Machine-learning estimates

crystal	space group	system	theory	result
Ge3AsTe4	Pm-3m	(210) surface	ML-r2SCAN+rVV10	surface energy per unit area 0.34 J m-2
monoclinic sodium lithium neptunium selenide NaLi<sub>2</sub>Np<sub>3</sub>Se<sub>6</sub>	C2/m	-	ML-DFT-r2SCAN	hole effective mass m<sub>h</sub>* 1.14 m0
hexagonal Pt<sub>2</sub>NbAl intermetallic	P6<sub>3</sub>/mmc	-	ML-DFT-r2SCAN	estimated energy gap 0.00 eV
cubic ZnSe(110)/cubic Y<sub>2</sub>Ti<sub>2</sub>O<sub>7</sub>(110) heterojunction	-	-	ML-r2SCAN+rVV10 with HSE06 band edges	VBO (ZnSe relative to Y<sub>2</sub>Ti<sub>2</sub>O<sub>7</sub>) 2.25 eV